Estimates, from a fitted model

Columns: ML-estimated Debye temperature [K]; ML-estimated highest zone-center phonon frequency [wavenumbers]; ML-estimated bulk modulus [GPa]; ML-estimated shear modulus [GPa]; ML-estimated thermal conductivity [W/(cm K)]
NdMn2Ge2, 340 274 90 56 0.0414
YbPd4P12, 380 477 120 52 0.0490
Ni4Sb7.2Sn4.8, 250 220 80 41.5 0.223
EuSi5As3, 330 463 68 43.7 0.0429
Mg2ZrNiSn3C2, 320 552 100 52 0.144
YRh6, 370 264 190 92 0.353
NaAl0.98Ga0.02Ge, 280 334 38 21.6 0.0293
LaBr, 200 135 49 22.0 0.185
Ca3Ce4P4, 270 262 54 32.3 0.0284
V2ZnSO8, 450 1202 74 40.2 0.0226
LaPt2Sb2, 200 187 110 31.8 0.133
Ba2Cu2Co(SeS)2, 230 310 56 28.4 0.0103
Li2Cu, 280 390 28 10.8 0.91
Y5Al2Mn3, 290 276 65 34.3 0.0226
Cu1.87Mn0.43Fe0.679Ba0.021BO5, 450 1124 130 49.3 0.0376
hexagonal C2InN [P63/mmc, no. 194], 360 1662 90 48.4 0.216
Al8Fe4Si4Pt, 510 456 150 82 0.056
HfOGe, 400 443 180 98 0.176
CaGe12Pt4, 190 240 110 16.8 0.085
VTaAlTi, 330 356 140 62 0.181
GaCo3N, 440 564 220 92 0.158
Lu0.54Sc0.46MnSi, 380 365 110 68 0.0382
LiMo3P2O14, 420 1207 48 33.9 0.0284
Fe2Mo0.92V0.08Nb, 410 309 230 92 0.109